The numbers that follow are not calculations or measurements: all are machine-learned estimates of what the specified method would give. Some random noise has been added.

Modelling the NiAl(110)/ZrC(001) (rock salt structure) stack with 8.3 atoms of O per square nanometre between the layers (remark: this method has passed no lab check, and failed one on pairs that react) with ML-predicted r2SCAN+rVV10, one finds that the interfacial work of separation (both surfaces relaxed, impurity retained by the one that binds it more strongly) is 1.1 J/m².
Evaluating the interfacial work of separation for a layer of Sc(0001) on a substrate of VB(101) (CrB structure) with Mn at an areal density of 4.4 nm^-2 sandwiched between them (remark: this method has passed no lab check, and failed one on pairs that react) with ML-predicted r2SCAN+rVV10 gives 4.4 J/m2.
For a system consisting of an interface holding H at an areal density of 6.8 nm^-2 between Pb(111) and molybdenum disilicide-type MoSi2(001) (remark: this method has passed no lab check, and failed one on pairs that react), the ML-predicted r2SCAN+rVV10 relaxed work of separation (cost per unit area of detaching the film, with the impurity on the more favourable face) is 0.73 J/m2.
We report the ML-predicted r2SCAN relaxed separation work for the Al(111)/Si3N4(10-10) (β-silicon nitride structure) stack with a sheet density of 1.1e15 O atoms per cm² between the layers (remark: not checked against measurements) as 3.33 J/m².
The ML-predicted r2SCAN+rVV10 relaxed film-substrate work of separation for the TiN(001)/caesium chloride-type RuSi(110) interface after the addition of N at a dose of 7.4e14 cm^-2 (remark: this method has passed no lab check, and failed one on pairs that react) is about 2.1 J/m².
We report the ML-predicted r2SCAN separation energy per unit area (after relaxation, impurity kept on the side that minimizes the energy) for an overlayer of NiAl(110) on rock salt-type TaN(110) with B at a dose of 3.7e14 cm^-2 at the buried interface (remark: not checked against measurements) as 2.9 J/m2.
The relaxed film-substrate work of separation that ML-predicted r2SCAN+rVV10 assigns to AlF3(01-12) (rhombohedral trifluoride structure) covered first with an amount of B equivalent to 0.90 ML and then with Pt(111) (remark: this method failed a lab check: a work of adhesion's change between two substrates) is 0.5 J/m2.
Checked the ML-predicted r2SCAN+rVV10 impurity-modified work of separation for the interface between Au(111) and wolframite-type MgWO4(010) containing 1.1e15 C atoms per square centimetre (remark: this method failed a lab check: a work of adhesion's change between two substrates) and got 0.6 J/m2.
The ML-predicted r2SCAN number for the relaxed work of separation (cost per unit area of detaching the film, with the impurity on the more favourable face) of Pd(001) on X2 oxyorthosilicate-type Y2SiO5(-111) with 0.89 ML of C where the two meet (remark: not checked against measurements) is 0.5 J/m².
The ML-predicted r2SCAN data give the work of separation for Sr(111) deposited over O at 4.4 atoms per nm² on Al-ended 211 MAX-type V2AlC(0001) (remark: not checked against measurements) as about 0.74 J/m2.
This section concerns fluorite-type CaF2(111) covered first with H at a coverage of 0.36 ML and then with Ag(001) (remark: this method failed a lab check: a work of adhesion's change between two substrates), whose relaxed interfacial work of separation in ML-predicted r2SCAN+rVV10 is 0.31 J/m².
Based on ML-predicted r2SCAN, the relaxed separation energy per unit area for Rh(111) on rock salt-type MgO(110) with F at an areal density of 4.8 nm^-2 between them (remark: not checked against measurements) is estimated at 1.4 J/m2.
When the Sn(100)/Mo-ended SrMoO3(001) (cubic perovskite structure) stack with 8.5 atoms/nm² of N between the layers (remark: this method has passed no lab check, and failed one on pairs that react) is treated with ML-predicted r2SCAN+rVV10, the work of separation (relaxed separated slabs minus the joined interface, per unit area, with the impurity on its preferred side) is 0.8 J/m2.
Result for Pd(001)/BaO-ended BaTiO3(001) (cubic perovskite structure) with P at a dose of 1.1e15 cm^-2 between film and substrate (remark: this method failed a lab check: a work of adhesion's change between two substrates), ML-predicted r2SCAN+rVV10 level, relaxed separation work: 1.0 J/m2.
Entry for the NiAl(110)/FeB-type ZrSi(111) interface with 12.0 atoms/nm² of Ti (remark: this method has passed no lab check, and failed one on pairs that react): ML-predicted r2SCAN+rVV10 relaxed work of adhesion = about 3.7 J/m².
